Formula & Space group & Case & Theory & Remark & Result \\
\hline
BaLa2In2O7 & P42/mnm & Mg on La's site, in the growth that favours it most & ML-r2SCAN with HSE06 band edges & further charges may be stable & defect formation energy at mid-gap 0.94 eV \\
RhSnS & P2$_1$/c, monoclinic & vacant S site, at the chemical potential limit most favorable to the defect & ML-r2SCAN with HSE06 band edges & further charges may be stable & defect formation energy at mid-gap 2.08 eV \\
cesium hydroxide & Pnma, orthorhombic & substitutional La impurity at the Cs site, at the chemical potential limit most favorable to the defect & ML-r2SCAN with HSE06 band edges & further charges may be stable & defect formation energy at mid-gap 0.72 eV \\
barium hexafluorosilicate & R$\bar{3}$m, rhombohedral & substitutional P impurity at the F site, at the chemical potential limit most favorable to the defect & ML-r2SCAN with HSE06 band edges & further charges may be stable & defect formation energy at mid-gap 3.70 eV \\
As2S2O & R-3m & interstitial H & an ML model of the study of a defect (r2SCAN+rVV10, against HSE06's band edges) & further charges may be stable & defect formation energy for a midgap Fermi level, minimized over the allowed atomic chemical potentials 0.82 eV \\
calcium gallate & Fd$\bar{3}$m, cubic & substitutional Li impurity at the Ca site, at the chemical potential limit most favorable to the defect & ML-r2SCAN with HSE06 band edges & further charges may be stable & defect formation energy at mid-gap 0.32 eV \\
magnesium zirconate & R3c, rhombohedral & interstitial Br atom & an ML model of the study of a defect (r2SCAN, against HSE06's band edges) & further charges may be stable & defect formation energy for a midgap Fermi level, minimized over the allowed atomic chemical potentials 6.85 eV \\
Ca2Mg2GeSi & P4mm & Ni on Mg's site, in the growth that favours it most & ML-r2SCAN with HSE06 band edges & further charges may be stable & defect formation energy at mid-gap 1.38 eV \\
AgMg$_2$AlTe$_4$ & I$\bar{4}$2m, tetragonal & substitutional U impurity at the Ag site, at the chemical potential limit most favorable to the defect & ML-r2SCAN+rVV10 with HSE06 band edges & further charges may be stable & defect formation energy at mid-gap 2.18 eV \\
InGeTe$_3$ & R$\bar{3}$, rhombohedral & substitutional I impurity at the Te site, at the chemical potential limit most favorable to the defect & ML-r2SCAN+rVV10 with HSE06 band edges & further charges may be stable & defect formation energy at mid-gap 0.76 eV \\
boron thiophosphate & I222, orthorhombic & substitutional C impurity at the S site, at the chemical potential limit most favorable to the defect & ML-r2SCAN+rVV10 with HSE06 band edges & further charges may be stable & defect formation energy at mid-gap 3.58 eV \\
LiScHfS4 & Imma & S vacancy, in the growth that favours it most & ML-r2SCAN with HSE06 band edges & further charges may be stable & defect formation energy at mid-gap 0.20 eV \\
CuAuIn$_2$S$_4$ & Fmm2, orthorhombic & substitutional Fe impurity at the In site, at the chemical potential limit most favorable to the defect & ML-r2SCAN with HSE06 band edges & further charges may be stable & defect formation energy at mid-gap 0.32 eV \\
ZnAlPS & Pna2$_1$, orthorhombic & substitutional K impurity at the Zn site & an ML model of the study of a defect (r2SCAN, against HSE06's band edges) & further charges may be stable & defect formation energy for a midgap Fermi level, minimized over the allowed atomic chemical potentials 2.80 eV \\
ordered Zn$_{0.5}$Cd$_{0.5}$Te & P3m1, trigonal & Zn-on-Cd antisite defect, at the chemical potential limit most favorable to the defect & ML-r2SCAN+rVV10 with HSE06 band edges & further charges may be stable & defect formation energy at mid-gap -0.02 eV \\
Cs$_2$HgSnSe$_4$ & Pc, monoclinic & interstitial H atom, at the chemical potential limit most favorable to the defect & ML-r2SCAN with HSE06 band edges & further charges may be stable & defect formation energy at mid-gap 1.15 eV \\
K$_5$LaMo$_4$O$_{16}$ & C2/c, monoclinic & substitutional Nb impurity at the Mo site, at the chemical potential limit most favorable to the defect & ML-r2SCAN with HSE06 band edges & further charges may be stable & defect formation energy at mid-gap 1.75 eV \\
NiPdF$_6$ & R$\bar{3}$, rhombohedral & substitutional Tb impurity at the Pd site, at the chemical potential limit most favorable to the defect & ML-r2SCAN with HSE06 band edges & further charges may be stable & defect formation energy at mid-gap 2.29 eV \\
GeSb$_4$Se$_8$ & F$\bar{4}$3m, cubic & vacant Sb site, at the chemical potential limit most favorable to the defect & ML-r2SCAN+rVV10 with HSE06 band edges & further charges may be stable & defect formation energy at mid-gap 0.70 eV \\
Lu$_7$ScTa$_8$O$_{32}$ & C2, monoclinic & substitutional Mg impurity at the Lu site, at the chemical potential limit most favorable to the defect & ML-r2SCAN with HSE06 band edges & further charges may be stable & defect formation energy at mid-gap 0.29 eV \\
α-copper(II) hypophosphite & - & Cu-on-H antisite defect, at the chemical potential limit most favorable to the defect & ML-r2SCAN with HSE06 band edges & further charges may be stable & defect formation energy at mid-gap 1.14 eV \\
magnesium heptaboride & Imma, orthorhombic & substitutional C impurity at the B site, at the chemical potential limit most favorable to the defect & ML-r2SCAN with HSE06 band edges & further charges may be stable & defect formation energy at mid-gap 0.68 eV \\
SrSn2Se4 & Pnma & Se vacancy, in the growth that favours it most & ML-r2SCAN+rVV10 with HSE06 band edges & further charges may be stable & defect formation energy at mid-gap 1.05 eV \\
Ga3AlP4 & I-42m & Pd on Ga's site & an ML model of the study of a defect (r2SCAN, against HSE06's band edges) & further charges may be stable & defect formation energy for a midgap Fermi level, minimized over the allowed atomic chemical potentials 2.10 eV \\